Estimates for ideal, clean interfaces

- interface between Ti (0001) and LaGaO3 (120): ML-estimated r²SCAN+rVV10 (remark: this method failed a lab check: a work of adhesion's change between two substrates) ideal work of separation 3.28 J m-2
- MnPt (110) [P4/mmm] covered by YGa2 (10-11) [P6/mmm]: ML-estimated r²SCAN+rVV10 ideal work of separation 3.18 J m-2
- RbI (100) [Fm-3m] covered by TiSi2 (010) [Cmcm]: ML-estimated r²SCAN+rVV10 (remark: this method failed a lab check: work of separation) ideal work of separation 0.53 J m-2
- F-43m CdS(110) on R-3m LiCoO2(10-14): ML-estimated r²SCAN+rVV10 ideal work of separation 0.84 J m-2
- R-3c LaAlO3(10-14) on P-31m BaSb2O6(10-11): ML-estimated r²SCAN+rVV10 ideal work of separation 1.43 J m-2
- MgSiAs2 (100) [I-42d] covered by Mg3Sb2 (0001) [P-3m1]: ML-estimated r²SCAN+rVV10 ideal work of separation 1.13 J m-2
- P63/mmc MoSe2(0001) on Fm-3m CaS(100): ML-estimated r²SCAN+rVV10 ideal work of separation 0.35 J m-2
- Rb2PtCl6 (111) [Fm-3m] covered by MoSi2 (110) [I4/mmm]: ML-estimated r²SCAN+rVV10 (remark: this method failed a lab check: work of separation) ideal work of separation 0.77 J m-2
- BeSiN2 (010) [Pna2_1] covered by MgCu2 (110) [Fd-3m]: ML-estimated r²SCAN+rVV10 (remark: this method failed a lab check: work of separation) ideal work of separation 1.9 J m-2
- SnF4 (001) [I4/mmm] covered by Bi (0001) [R-3m]: ML-estimated r²SCAN+rVV10 (remark: this method failed a lab check: work of separation) ideal work of separation 0.35 J m-2
- SiGe (110) [F-43m] covered by HfRu (110) [Pm-3m]: ML-estimated r²SCAN+rVV10 (remark: this method failed a lab check: work of separation) ideal work of separation 3.6 J m-2
- Pm-3m YAg(111) on R-3m PdCoO2(01-12): ML-estimated r²SCAN+rVV10 ideal work of separation 3.01 J m-2